Output of a DFT surrogate (not calculations):

Formula, Symmetry, Case, Method, ΔE for site exchange of a nearby atom pair [eV]
TiSc₅N₄, C2/m, "Sc–N antisite pair, charge: 0", ML-DFT-r2SCAN, 8.22